formula; symmetry; functional; predicted energy band gap [eV]
triclinic MgCa13Sr3Te2O15; P1, triclinic; ML-GW (G0W0@r2SCAN); 4.46
SrCa2AlN3; P21/c; ML-DD-r2SCANH with spin-orbit coupling; 3.73
triclinic Mg2Rb4S5; P1, triclinic; ML-HSE06 hybrid DFT; 3.16
tetragonal CuBaS2; P4/nmm, tetragonal; ML-HSE06 hybrid DFT; 0.00